Surrogate-model predictions

We ran ML-estimated HSE06 on an aluminum atom occupying a gallium site beside substitutional silver on the gallium sublattice in wurtzite GaN (P63mc) and found that its binding energy of the complex formed via Ag_Ga(+1) + Al_Ga(0) → Ag_Ga–Al_Ga(+1) is 0.03 eV. When the first-neighbour pair formed by the O-on-N substitution and one Ca atom in place of a host B atom in bulk hexagonal BN is calculated with ML-estimated HSE06, the E_B (neutral) is 6.37 eV. When Re substituting for Cd beside a Ca_Cd substitution in zinc-blende CdTe (F-43m) is calculated with ML-estimated HSE06, the binding energy of the neutral pair is 0.06 eV. We ran surrogate HSE06 on an interstitial Li atom directly beside a single N interstitial in monoclinic HfO2 (P21/c) and found that its stabilization energy of the pair in Li_i(+1) + N_i(+1) → Li_i–N_i(+2) is 0.04 eV. When one Sn atom in place of a host C atom immediately neighbouring substitutional B on the C site in 4H-SiC is calculated with ML-HSE06, the binding energy associated with B_C(-1) + Sn_C(+1) → B_C–Sn_C(0) is 1.04 eV. When the In_Zr substitutional defect immediately neighbouring Zn substituting for Zr in monoclinic ZrO2 is calculated with surrogate HSE06, the binding energy with the Fermi level at mid-gap is -0.22 eV. When the O-on-S substitution directly beside a single Sn atom replacing Mo in bulk 2H-MoS2 is calculated with ML-predicted HSE06, the binding energy (positive if they attract) (O_S(0) + Sn_Mo(0) → O_S–Sn_Mo(0)) is 0.25 eV. We ran estimated HSE06 on the Zn-on-Ge substitution and Zn substituting for Ge on neighbouring sites in diamond-cubic Ge (Fd-3m) and found that its pair binding energy for a Fermi level at the conduction band's bottom is -1.45 eV.